Surrogate-model predictions

Fm-3m Cu(111) on Pm-3m K3OI(100)
functional: estimated r2SCAN+rVV10
remark: this method failed a lab check: work of separation
work of separation: 1.02 J/m²

Fm-3m Th(111) on Pnma SrGd2O4(100)
functional: estimated r2SCAN+rVV10
remark: this method failed a lab check: work of separation
work of separation: 1.38 J/m²

W2B(101) on top of Cs2TeCl6(100)
functional: estimated r2SCAN+rVV10
remark: this method failed a lab check: work of separation
work of separation: 0.51 J/m²

Ca2ZnN2(001) on top of AgLaOS(001)
functional: estimated r2SCAN+rVV10
work of separation: 1.36 J/m²

C2/m Ni3Sn4(001) on Fd-3m LaPt2(100)
functional: estimated r2SCAN+rVV10
work of separation: 2.54 J/m²

P6/mmm NbAu2(10-10) on Fm-3m Li3Sb(111)
functional: estimated r2SCAN+rVV10
remark: this method failed a lab check: work of separation
work of separation: 1.87 J/m²

Ir(100) on top of In(101)
functional: estimated r2SCAN+rVV10
work of separation: 3.92 J/m²

ErMg(110) on top of Lu2Si2O7(110)
functional: estimated r2SCAN+rVV10
remark: this method failed a lab check: work of separation
work of separation: 1.32 J/m²

Rb2HgO2(110) on top of BiGaO3(001)
functional: estimated r2SCAN+rVV10
work of separation: 0.63 J/m²

R-3c TeO3(01-12) on I41/amd SrCu2O2(100)
functional: estimated r2SCAN+rVV10
work of separation: 2.16 J/m²

PaIr3(100) on top of PtCoO2(01-12)
functional: estimated r2SCAN+rVV10
work of separation: 3.29 J/m²

TiAl(101) on anti-CdI2-structured Nb2C(01−11)
functional: estimated r2SCAN+rVV10
remark: this method has passed no lab check, and failed one on pairs that react
work of separation: 3.75 J/m²

I4/mmm MoSi2(001) on P-3m1 HfSe2(0001)
functional: estimated r2SCAN+rVV10
remark: this method failed a lab check: work of separation
work of separation: 0.62 J/m²

ZrGe(001) on top of CaAg(001)
functional: estimated r2SCAN+rVV10
work of separation: 1.67 J/m²

Fd-3m ZrMo2(100) on Pm-3m HoHg(100)
functional: estimated r2SCAN+rVV10
work of separation: 3.67 J/m²

Nb4N5(001) on top of LaPd3(100)
functional: estimated r2SCAN+rVV10
work of separation: 2.48 J/m²

I4/mcm CoSn2(110) on P63/mmc MgMoN2(10-10)
functional: estimated r2SCAN+rVV10
remark: this method failed a lab check: work of separation
work of separation: 1.5 J/m²

Mo(111) on top of V2B3(111)
functional: estimated r2SCAN+rVV10
work of separation: 4.27 J/m²

Pm-3m TaIr3(110) on I4/mmm WSi2(001)
functional: estimated r2SCAN+rVV10
work of separation: 5.18 J/m²

NbIr3(100) on top of GaSb(100)
functional: estimated r2SCAN+rVV10
remark: this method failed a lab check: work of separation
work of separation: 3.39 J/m²

ThTe(110) on top of Ag3Sn(100)
functional: estimated r2SCAN+rVV10
work of separation: 1.52 J/m²

cubic CuI(100) on top of K2HgO2(001)
functional: estimated r2SCAN+rVV10
work of separation: 0.26 J/m²

Pnnm CrB4(001) on Fd-3m Si(110)
functional: estimated r2SCAN+rVV10
remark: this method failed a lab check: work of separation
work of separation: 3.19 J/m²

YCu5(10-10) on top of SrCl2(110)
functional: estimated r2SCAN+rVV10
remark: this method failed a lab check: work of separation
work of separation: 0.86 J/m²